* AgAcMoO5 (space group C2/c): ML-r2SCAN meta-GGA hole effective mass m$_{p}$* 4.5 m0
* Y3Rh4P4 (space group Immm): ML-r2SCAN meta-GGA plasma frequency 2.86 eV
* junction between In$_{x}$Ga$_{1-x}$N (x = 0.125) and Al$_{x}$Ga$_{1-x}$N (x = 0.0625) grown on In$_{0.375}$Al$_{0.625}$N(0001): ML-HSE06+SOC (remark: this method failed a lab check) VBO (In$_{0.125}$Ga$_{0.875}$N relative to Al$_{0.0625}$Ga$_{0.9375}$N) 0.07 eV
* BiCa$_{5}$O$_{10}$V$_{2}$ (space group No. 12): ML-r2SCAN meta-GGA r2SCAN-BTE orientationally averaged lattice thermal conductivity at 300 K in the isotopically pure limit 2.93 W/(m·K)
* junction between NaTa$_{x}$Sb$_{1-x}$O$_{3}$ (x = 0.25) and PbTiO$_{3}$ grown on BaSn$_{0.25}$Ti$_{0.75}$O$_{3}$(001): an ML model of a dielectric-dependent hybrid+SOC (remark: this method failed a lab check) CBO (PbTiO$_{3}$ relative to NaTa$_{0.25}$Sb$_{0.75}$O$_{3}$) 0.44 eV
* Mg2BrCl3 (space group R-3m), Se on Br's site: ML-HSE06 hybrid DFT (remark: further charges may be stable) transition level ε(+/0) measured from the VBM 1.42 eV
* AgCuGe$_{2}$Y (space group No. 119): ML-r2SCAN meta-GGA plasma frequency 4.66 eV
* Al-terminated AlB$_{2}$(10$\bar{1}$4) with a Pt(111) overlayer: ML-r²SCAN+rVV10 (remark: this method failed a lab check) interfacial cleavage energy 4.10 J/m^2